Q: What does ML-r²SCAN give for the TiIr₃/In₂AsP(001) interface?
A: The interfacial energy σ is 0.8 J m⁻².

Task: estimate the ML-r2SCAN with HSE06's shift result for amorphous Ta52Cr26Mg22 oxide (remark: a learned potential made the glass; this method failed a lab check).
Answer: estimated E_Tauc 4.1 eV

Task: estimate the ML-r²SCAN result for a neutral O-site vacancy (V_O) in SrHfSnO₅ (strontium hafnium tin oxide) (C2/c) (oxygen chemical potential at its upper limit).
Answer: defect formation energy 4.0 eV

Q: What does ML-r²SCAN give for Mg and Ca on each other's sites in Ca3Mg5 (C2221) (charge: 0)?
A: The formation energy of a pair of neighbouring anti-site defects is 0.4 eV.

Task: estimate the ML-r²SCAN result for CaBiLu₂O₆ (R3̄).
Answer: valence-band hole effective mass 6 m0

Task: estimate the ML-HSE06 with spin–orbit coupling result for the Sn₀.₁₂₅Ge₀.₈₇₅–Ge₀.₆₈₇₅Si₀.₃₁₂₅ heterointerface, strained to Si₀.₆₂₅Ge₀.₃₇₅ (001) (remark: this method failed a lab check).
Answer: valence band offset ΔEv (positive if lower in Si₀.₃₁₂₅Ge₀.₆₈₇₅) 0.6 eV

Task: estimate the ML-r2SCAN+rVV10 with HSE06 band edges result for P63/mmc Re(10-10) on P-1 HfZrO4(110) [baddeleyite (110)], fit 4 (remark: this method failed a lab check).
Answer: Schottky barrier Φn 1.7 eV

Q: What does ML-DD-RSH-CAM give for Mg on Y's site in Y3Ga5O12 (Ia-3d) (remark: further charges may be stable)?
A: The transition level ε(-/0) measured from the VBM is 2.2 eV.

Task: estimate the ML-r²SCAN result for BeZrSmH₇F₂ (P2₁) (T/K = 300).
Answer: lattice thermal conductivity κ_pure of isotopically pure material 5 W/(m K)

Q: What does ML-r2SCAN+rVV10 with HSE06 band edges give for monolayer SnSe on Cu(111) (remark: this method failed a lab check)?
A: The Schottky barrier Φn is 0.7 eV.

Task: estimate the ML-r2SCAN+U result for InMoO3 (P-1).
Answer: high-frequency dielectric constant ε∞ 6.7

Task: estimate the ML-r²SCAN result for Ga2O(PO4) (P-1).
Answer: CBM effective mass 0.9 m0

Q: What does ML-r2SCAN+U and HSE06 give for TaNb₃Ni₁₂O₂₄ (tantalum niobium nickel oxide) (P1̄)?
A: The static dielectric constant is 16.

Q: What does ML-r2SCAN+rVV10 give for cubic LaMg(100) covered by TiO₂(100) [P4₂/mnm], fit 2 (remark: this method failed a lab check)?
A: The work of separation is 2.4 J m⁻².

Q: What does ML-r²SCAN give for the intermetallic Ti₂FePd (001) surface (P4/mmm)?
A: The surface energy σ is 1.9 J m⁻².

Q: What does ML-r2SCAN+rVV10 with HSE06 band edges give for Pnnm RuSb2(110) on P-3m1 Ag2BaS2(0001)?
A: The valence band offset ΔEv (positive if lower in Ag₂BaS₂) is 0.5 eV.

Q: What does ML-r²SCAN give for intermetallic Nb₂In₃RhAu₁₀ (P1)?
A: The G is 30 GPa.

Task: estimate the ML-DD-RSH-CAM result for interstitial H in Ca3SiO (Imma) (remark: further charges may be stable).
Answer: transition level ε(0/+) measured from the VBM 0.5 eV

Q: What does ML-r²SCAN give for InSnTe₃ (indium tin telluride) (R3m)?
A: The estimated E_gap is 0.0 eV.

Task: estimate the ML-r²SCAN result for paired Fe-on-Y and Y-on-Fe antisites in intermetallic Y₂Fe (C2/m) (charge: 0).
Answer: formation energy of a pair of neighbouring anti-site defects 3.0 eV

Q: What does ML-HSE give for Na₂ScRhO₄ (sodium scandium rhodium oxide) (P2/m)?
A: The estimated E_gap is 3.2 eV.

Task: estimate the ML-r2SCAN with hybrid band edges result for GaN with an a-Al₀.₇Si₀.₃O₁.₆₅ overlayer (remark: a learned potential made the glass; this method failed a lab check).
Answer: ΔEc (barrier for electrons) 3.3 eV

Q: What does ML-r²SCAN give for the Rh impurity in Pt at T = 800 K?
A: The GB segregation free energy is 0.1 eV.

Q: What does ML-r2SCAN+rVV10 give for Al3O2F5 (P2/c)?
A: The E_form is -3.7 eV per atom.